Values estimated by a neural network

amorphous Ga7Ge11Te82; ML-r2SCAN+D3 (remark: a learned potential made the glass); predicted bandgap without tail states 0.91 eV
amorphous As38Se16Te46; ML-HSE (remark: a learned potential made the glass); predicted bandgap without tail states 1.48 eV
amorphous As66S23Tl11; ML-r2SCAN+D3 (remark: a learned potential made the glass); predicted bandgap without tail states 1.36 eV
amorphous Ge27S63Sb10; ML-HSE (remark: a learned potential made the glass); predicted bandgap without tail states 2.82 eV
amorphous Ge19Se71Si10; ML-r2SCAN+D3 (remark: a learned potential made the glass); predicted bandgap without tail states 1.84 eV
amorphous SiTiScOxNy (Si:Ti:Sc = 84:9:7, O:N = 94:6); ML-HSE (remark: a learned potential made the glass); predicted energy gap including band tails 4.14 eV
amorphous SiAlYOxNy (Si:Al:Y = 64:31:5, O:N = 72:28); ML-HSE (remark: a learned potential made the glass); predicted energy gap including band tails 4.64 eV
amorphous As56Se12Te32; ML-HSE (remark: a learned potential made the glass); predicted bandgap without tail states 1.52 eV
amorphous Sb12Se81Ta7; ML-HSE (remark: a learned potential made the glass); predicted bandgap without tail states 1.69 eV
amorphous Ga20Sb12Te68; ML-r2SCAN+D3 (remark: a learned potential made the glass); predicted bandgap without tail states 1.02 eV
amorphous La55Sb36Ta9 oxynitride with 30% N; ML-HSE (remark: a learned potential made the glass); predicted energy gap including band tails 3.32 eV
amorphous As44Ge8S27Se7Si14; ML-HSE (remark: a learned potential made the glass); predicted bandgap without tail states 2.15 eV
amorphous As42Se58; ML-r2SCAN+D3 (remark: a learned potential made the glass); predicted bandgap without tail states 1.68 eV
amorphous Ge26S43Te31; ML-HSE (remark: a learned potential made the glass); predicted bandgap without tail states 1.94 eV
amorphous Ga48S17Sb21Si14; ML-r2SCAN+D3 (remark: a learned potential made the glass); predicted bandgap without tail states 1.44 eV
amorphous As10Ga7Si53Te30; ML-HSE (remark: a learned potential made the glass); predicted bandgap without tail states 1.70 eV